CaSe in P-62m, P on Se's site, in the growth that favours it most
functional: ML-r2SCAN+rVV10 with HSE06 band edges
remark: further charges may be stable
defect formation energy with E_F halfway between the VBM and CBM: 0.65 eV

ZnSe/AlAs, pseudomorphic on GaAs(001)
functional: ML-HSE06 with spin–orbit coupling
remark: this method failed a lab check
conduction-band offset (AlAs minus ZnSe): 0.13 eV

Zr3NiTe9MoO in R-3
functional: ML-r2SCAN+rVV10
free-carrier plasma frequency: 1.32 eV

KSr2NbO5 in P21/c
functional: ML-r2SCAN+U
predicted E_gap: 3.85 eV